Surrogate-model predictions (not first-principles results).

compound, theory, remark, estimated Tauc gap energy E_T [eV]
"Al–B–Ca–O glass (28.11 at.% Al, 11.24 at.% B, 0.8 at.% Ca and 59.84 at.% O)", ML-r2SCAN with HSE06's shift, a learned potential made the glass; this method failed a lab check, 6.2
amorphous Si64Ti17B11Mg8 oxynitride with 26% N, ML-r2SCAN with HSE06's shift, a learned potential made the glass; this method failed a lab check, 3.8
glassy Ge₉Se₄₉Te₄₂, ML-r2SCAN with HSE06's shift, a learned potential made the glass; this method failed a lab check, 0.9
glassy Si₀.₆Mg₀.₂₄Na₀.₁₆O₁.₅₂, ML-r2SCAN with HSE06's shift, a learned potential made the glass; this method failed a lab check, 6.0
glassy Sb₄₃Si₂₆Te₃₁, ML-r2SCAN with HSE06's shift, a learned potential made the glass; this method failed a lab check, 0.5
glassy Ge₄₃Sn₁₁Te₄₆, ML-r2SCAN with HSE06's shift, a learned potential made the glass; this method failed a lab check, 0.3
glassy Al₀.₆₃Ta₀.₂₄Ti₀.₁₃O₁.₈₀₅, ML-r2SCAN with HSE06's shift, a learned potential made the glass; this method failed a lab check, 4.4
amorphous Si96Ni4 oxide, ML-r2SCAN with HSE06's shift, a learned potential made the glass; this method failed a lab check, 6.6
amorphous Se44W33Pb23 oxide, ML-r2SCAN with HSE06's shift, a learned potential made the glass; this method failed a lab check, 4.1
glassy Te₀.₅₁Ta₀.₂₇Zr₀.₂₂O₂.₁₃₅, ML-r2SCAN with HSE06's shift, a learned potential made the glass; this method failed a lab check, 3.9
"glassy WCaLaOxNy (W:Ca:La = 51:44:5, O:N = 86:14)", ML-r2SCAN with HSE06's shift, a learned potential made the glass; this method failed a lab check, 4.1
glassy B₀.₅₁La₀.₄₉O₁.₅, ML-r2SCAN with HSE06's shift, a learned potential made the glass; this method failed a lab check, 6.1
glassy W₀.₃₁Al₀.₂₆Hf₀.₂₂Nb₀.₂₁O₂.₂₈₅, ML-r2SCAN with HSE06's shift, a learned potential made the glass; this method failed a lab check, 4.2
glassy As₂₆Pb₂₆Sn₂₀Te₂₈, ML-r2SCAN with HSE06's shift, a learned potential made the glass; this method failed a lab check, 0.5
glassy Ge₆S₈₀Se₁₄, ML-r2SCAN with HSE06's shift, a learned potential made the glass; this method failed a lab check, 2.2
"glassy SiMgOxNy (Si:Mg = 88:12, O:N = 86:14)", ML-r2SCAN with HSE06's shift, a learned potential made the glass; this method failed a lab check, 6.1
glassy Hf₀.₈₉Al₀.₀₇Si₀.₀₄O₁.₉₆₅, ML-r2SCAN with HSE06's shift, a learned potential made the glass; this method failed a lab check, 5.5
glassy As₁₉Ge₃₆Se₉Te₃₆, ML-r2SCAN with HSE06's shift, a learned potential made the glass; this method failed a lab check, 0.6
amorphous Zr91Ti7Hf2 oxide, ML-r2SCAN with HSE06's shift, a learned potential made the glass; this method failed a lab check, 4.7
amorphous Co72Lu28 oxynitride with 50% N, ML-r2SCAN with HSE06's shift, a learned potential made the glass; this method failed a lab check, 2.9
glassy Ga₀.₅₈Nb₀.₄₂O₁.₉₂, ML-r2SCAN with HSE06's shift, a learned potential made the glass; this method failed a lab check, 4.4
glassy As₁₅Ge₆₆Pb₁₉, ML-r2SCAN with HSE06's shift, a learned potential made the glass; this method failed a lab check, 0.4
glassy Ge₃₁In₂₈S₄₁, ML-r2SCAN with HSE06's shift, a learned potential made the glass; this method failed a lab check, 0.6
amorphous Sc52Zr48 oxynitride with 39% N, ML-r2SCAN with HSE06's shift, a learned potential made the glass; this method failed a lab check, 3.3
glassy As₂₈Se₃₉Ta₃₃, ML-r2SCAN with HSE06's shift, a learned potential made the glass; this method failed a lab check, 1.9
glassy S₃₁Sb₄₈Se₂₁, ML-r2SCAN with HSE06's shift, a learned potential made the glass; this method failed a lab check, 1.1
glassy Sr₀.₇₄Si₀.₂₆O₁.₂₆, ML-r2SCAN with HSE06's shift, a learned potential made the glass; this method failed a lab check, 4.8
glassy Al₀.₉₃P₀.₀₇O₁.₅₇, ML-r2SCAN with HSE06's shift, a learned potential made the glass; this method failed a lab check, 5.7
amorphous Te27Ge23Se41Sn9, ML-r2SCAN with HSE06's shift, a learned potential made the glass; this method failed a lab check, 0.8
glassy Ge₈S₈₀Si₁₂, ML-r2SCAN with HSE06's shift, a learned potential made the glass; this method failed a lab check, 2.5
glassy Si₀.₃₉Al₀.₃₅Mg₀.₂₆O₁.₅₆₅, ML-r2SCAN with HSE06's shift, a learned potential made the glass; this method failed a lab check, 5.9
"glassy HfAlOxNy (Hf:Al = 80:20, O:N = 56:44)", ML-r2SCAN with HSE06's shift, a learned potential made the glass; this method failed a lab check, 3.5